## Ba3Rh4Si4 (Immm)
ML-r2SCAN results
luminous transmittance T_lum for a 10 nm thin film: 33 %

## Ge6Ni3Sr2 (P-62m)
ML-r2SCAN results
luminous transmittance T_lum for a 10 nm thin film: 25 %

## BaMg6GePd2 (Amm2)
ML-r2SCAN results
luminous transmittance T_lum for a 10 nm thin film: 28 %

## MgRh2Ta2Y (P-3m1)
ML-r2SCAN results
luminous transmittance T_lum for a 10 nm thin film: 23 %

## Mn2Pt4Sc (I4/mmm)
ML-r2SCAN results
luminous transmittance T_lum for a 10 nm thin film: 18 %

## Ba2MgNSb (P4/mmm)
ML-r2SCAN+rVV10 results
luminous transmittance T_lum for a 10 nm thin film: 47 %

## AlCoRhV (F-43m)
ML-r2SCAN results
luminous transmittance T_lum for a 10 nm thin film: 13 %

## As4Se3Sn3 (I4_1md)
ML-r2SCAN results
luminous transmittance T_lum for a 10 nm thin film: 17 %

## Al4CuTb12 (P-6m2)
ML-r2SCAN results
luminous transmittance T_lum for a 10 nm thin film: 24 %

## B6La2Rh9 (P6/mmm)
ML-r2SCAN results
luminous transmittance T_lum for a 10 nm thin film: 29 %

## Co2LiS2 (I4/mmm)
ML-r2SCAN results
luminous transmittance T_lum for a 10 nm thin film: 43 %

## SrCa2Cu (R-3m)
ML-r2SCAN results
luminous transmittance T_lum for a 10 nm thin film: 61 %

## AgNiRh4Zn2 (P4/mmm)
ML-r2SCAN results
luminous transmittance T_lum for a 10 nm thin film: 21 %

## AsFrHg (P6_3/mmc)
ML-r2SCAN+rVV10 results
luminous transmittance T_lum for a 10 nm thin film: 52 %

## VMoAuIr (I-4m2)
ML-r2SCAN results
luminous transmittance T_lum for a 10 nm thin film: 11 %

## Ba2Mg5Zn4 (Immm)
ML-r2SCAN results
luminous transmittance T_lum for a 10 nm thin film: 27 %

## Sr3Nb3Al4Zn8 (Cm)
ML-r2SCAN results
luminous transmittance T_lum for a 10 nm thin film: 23 %

## TiRu3Si2 (P63/mmc)
ML-r2SCAN results
luminous transmittance T_lum for a 10 nm thin film: 17 %

## AlAuSr (P4/nmm)
ML-r2SCAN results
luminous transmittance T_lum for a 10 nm thin film: 27 %

## ordered Hf0.5Ti0.5Pt (R-3m)
ML-r2SCAN results
luminous transmittance T_lum for a 10 nm thin film: 27 %

## Zn4Ga2Si9Pt2 (P2/c)
ML-r2SCAN results
luminous transmittance T_lum for a 10 nm thin film: 21 %

## Al9Pd3Sr (C2/m)
ML-r2SCAN results
luminous transmittance T_lum for a 10 nm thin film: 15 %

## IrBiSb (Pmn21)
ML-r2SCAN results
luminous transmittance T_lum for a 10 nm thin film: 23 %

## N2SnTi3 (P6_3/mmc)
ML-r2SCAN results
luminous transmittance T_lum for a 10 nm thin film: 25 %

## InPt5Y4 (C2/m)
ML-r2SCAN results
luminous transmittance T_lum for a 10 nm thin film: 32 %

## InV2Ru3 (P-4)
ML-r2SCAN results
luminous transmittance T_lum for a 10 nm thin film: 9 %

## Sr2PtSn6 (Amm2)
ML-r2SCAN results
luminous transmittance T_lum for a 10 nm thin film: 29 %

## MgRhAl4 (I222)
ML-r2SCAN results
luminous transmittance T_lum for a 10 nm thin film: 18 %

## BaIr4Si2Y (Pnma)
ML-r2SCAN results
luminous transmittance T_lum for a 10 nm thin film: 25 %

## CSiZr2 (I4cm)
ML-r2SCAN results
luminous transmittance T_lum for a 10 nm thin film: 25 %

## Fe2N3Ni4Pd12Pt (C2/m)
ML-r2SCAN results
luminous transmittance T_lum for a 10 nm thin film: 22 %

## Sc5Au4Fe (P4/mmm)
ML-r2SCAN results
luminous transmittance T_lum for a 10 nm thin film: 49 %